Machine-learning estimates, not calculations

crystal & space group & case & theory & remark & result \\
\hline
monoclinic HfO2 & - & interstitial Mn atoms in the +1 charge state & ML-predicted HSE06 & - & diffusion barrier 3.03 eV \\
alpha-Al2O3 & - & nearest-neighbour pair of one Zn atom in place of a host Al atom and W substituting for Al & ML-estimated HSE06 & shallow levels aren't counted & position of the +2/+1 level above the VBM 2.93 eV \\
4H-SiC & P63mc & single Te atom replacing C as a nearest neighbour of substitutional Cl on the C site & ML-predicted HSE06 & - & binding energy (attraction positive) for Cl_C(-1) + Te_C(0) → Cl_C–Te_C(-1) 0.43 eV \\